Estimates, from a fitted model

For each compound: ML-estimated band gap [eV]; ML-estimated Vickers hardness [GPa]; ML-estimated melting temperature T_m [K]; ML-estimated modulus of compression [GPa]
PbMnReO₆: 1.7 4.16 1109 66
Bi₀.₉₈FeO₃Yb₀.₀₂: 2.2 5.1 1330 107
Pd₀.₀₃Si₀.₉₇C: 2.4 28.4 2547 208
ScNbSe₄: 0.67 2.05 1459 44.8
BaFe₂O₇Tb₂ (space group C2/m, no. 12): 2.1 7.4 1968 148
Ga₁.₉₈In₀.₀₂TeSe₄: 1.8 2.04 1022 27.0
SrHgS₂: 2.2 1.50 1222 41.1
LaP₀.₁As₀.₉: 0.38 4.03 2141 79
Ga0.815Cu0.616Ag0.264Ge0.17S2: 2.2 3.85 1250 79
CsErO2 (space group R-3m): 4.7 4.57 2021 88
AgGa₀.₈₈Al₀.₁₂Se₂: 1.9 2.07 1121 54
CsCa₀.₉₈Tm₀.₀₂Cl₀.₆₄Br₂.₃₆: 6.8 0.431 1076 18.8
Pt₀.₀₆Co₀.₉₄O₂: 1.0 8.5 1067 64
NiSe₀.₀₅O₀.₉₅: 3.4 5.7 2054 185
K₃Nb₂V₃O₁₄: 2.3 3.83 1270 51
Mn₀.₃₅Zn₀.₆₅GeN₂: 2.8 11.9 1584 171
CsLu₄.₂In₂.₈S₁₁: 2.3 3.13 1614 56
Pr₆Zn₆SiS₆O₁₁: 3.5 5.6 1671 106
Hg₀.₀₄Cd₀.₉₆Se: 1.5 0.82 1450 52
Eu₃NbO₇: 3.3 8.4 2208 138
Ba₂MgF₆: 9.8 2.05 1319 62
NdAg3Ge3O9: 2.8 4.61 1240 101
InCuSe₃: 1.0 1.69 978 41.3
Tl2AgBi0.83Sb0.17Br6: 2.1 0.56 638 22.1
NaLi0.5Cu0.5Te: 2.1 1.43 959 29.1
Sr(BiO₂)₂ (space group C2/c, no. 15): 3.1 2.96 1162 27.6
Ba0.2NaSr0.8AlS3 (space group Pnma): 4.0 2.47 1319 39.9
Rb₂TiO₃: 4.3 3.07 1269 47.4
Sm0.06Ce0.94ScO3: 3.3 9.4 2457 173
CeSBr: 2.5 1.90 1610 49.2
EuHLiNb₂O₇: 2.4 6.9 1400 107
Zn₀.₀₄Pd₀.₉₆O: 0.8 6.2 1556 188